Calculated results with some random noise added

{"formula": "bixbyite indium(III) oxide", "case": "interstitial fluorine atom next to an interstitial fluorine atom", "xc": "approximate hybrid DFT (HSE06)", "remark": "F_i–F_i(0) can rearrange into a lower defect; F_i–F_i can rearrange into a lower defect; F_i can rearrange into a lower defect", "pairing energy (positive means attraction) for (F_i-F_i)^0 formed from F_i^0 + F_i^0 [eV]": -0.05}
{"formula": "beta-silicon carbide", "case": "silicon monovacancy next to substitutional boron on the silicon site", "xc": "approximate hybrid DFT (HSE06)", "remark": "B_Si–v_Si can rearrange into a lower defect; v_Si can rearrange into a lower defect", "pairing energy (positive means attraction) for (B_Si-V_Si)^1- formed from B_Si^1- + V_Si^0 [eV]": 0.21}
{"formula": "HfO2 (hafnia)", "sg": "Pca21", "case": "substitutional titanium on the hafnium site next to substitutional magnesium on the hafnium site", "xc": "approximate hybrid DFT (HSE06)", "remark": "the host may rearrange around Mg_Hf–Ti_Hf(0); the host may rearrange around Mg_Hf(0)", "pairing energy (positive means attraction) for neutral pair from neutral constituents [eV]": 1.32}
{"formula": "2H-tungsten diselenide", "case": "substitutional rhenium on the tungsten site next to substitutional chlorine on the selenium site", "xc": "approximate hybrid DFT (HSE06)", "remark": "the donor level of Re_W is probably too deep", "pairing energy (positive means attraction) for Fermi energy at the conduction band edge [eV]": 0.89}
{"formula": "α-quartz SiO2", "sg": "P3221", "case": "C on O's site next to Ga on Si's site", "xc": "approximate hybrid DFT (HSE06)", "remark": "C_O–Ga_Si(+1) has rearranged away from the named sites; C_O–Ga_Si can rearrange into a lower defect", "pairing energy (positive means attraction) for (C_O-Ga_Si)^1+ formed from C_O^2+ + Ga_Si^1- [eV]": 4.57}
{"formula": "Si (silicon)", "case": "interstitial oxygen atom next to a substitutional gold atom", "xc": "approximate hybrid DFT (HSE06)", "pairing energy (positive means attraction) for Fermi energy at the valence band edge [eV]": 1.18}
{"formula": "zircon (ZrSiO4)", "case": "interstitial hydrogen atom next to substitutional aluminum on the silicon site", "xc": "approximate hybrid DFT (HSE06)", "pairing energy (positive means attraction) for Fermi energy at the valence band edge [eV]": 0.04}
{"formula": "diamond (carbon)", "case": "substitutional germanium atom next to a substitutional boron atom", "xc": "approximate hybrid DFT (HSE06)", "pairing energy (positive means attraction) for (B_C-Ge_C)^1- formed from B_C^1- + Ge_C^0 [eV]": -1.16}
{"formula": "zinc-blende GaAs", "sg": "F-43m", "case": "B on Ga's site next to interstitial H", "xc": "approximate hybrid DFT (HSE06)", "pairing energy (positive means attraction) for (B_Ga-H_i)^1- formed from B_Ga^0 + H_i^1- [eV]": 1.75}
{"formula": "zinc-blende SiGe", "sg": "F-43m", "case": "vacancy of Si next to interstitial H, an ordered alloy", "xc": "approximate hybrid DFT (HSE06)", "pairing energy (positive means attraction) for Fermi energy at mid-gap [eV]": 2.18}
{"formula": "Ge (germanium)", "case": "nitrogen-vacancy complex", "xc": "approximate hybrid DFT (HSE06)", "pairing energy (positive means attraction) for (N_Ge-V_Ge)^0 formed from N_Ge^1+ + V_Ge^1- [eV]": 1.68}
{"formula": "C-type scandia", "case": "interstitial hydrogen atom next to substitutional zirconium on the scandium site", "xc": "approximate hybrid DFT (HSE06)", "pairing energy (positive means attraction) for (Zr_Sc-H_i)^2- formed from Zr_Sc^1- + H_i^1- [eV]": -0.02}